{"formula": "AgCdInS3", "sg": "Cm", "xc": "ML-DFT (r2SCAN)", "ε_∞ (r2SCAN)": 6.36}
{"formula": "tetragonal Mg2TiO4", "xc": "ML-r²SCANh", "static dielectric constant": 14.1}
{"formula": "W alloyed with Li (T = 550 K)", "xc": "ML-DFT (r2SCAN)", "grain boundary segregation free energy [eV]": -0.83}
{"formula": "W4Si4O13", "sg": "P-1", "xc": "ML-r²SCAN+U", "predicted band gap [eV]": 2.43}
{"formula": "Hf5In7CuPt4", "sg": "P63/mmc", "xc": "ML-DFT (r2SCAN)", "predicted band gap [eV]": 0.00}
{"formula": "La10Co2Cu5Sn2", "sg": "Cm", "xc": "ML-DFT (PBEsol)", "electron-phonon resistivity at 300 K [micro-ohm cm]": 206}
{"formula": "NaUBr6", "sg": "C2/m", "xc": "ML-r²SCAN+rVV10", "predicted band gap [eV]": 1.54}
{"formula": "NaCoTiO4", "sg": "P21/m", "xc": "ML-DFT (r2SCAN)", "CBM effective mass [mₑ]": 2.8}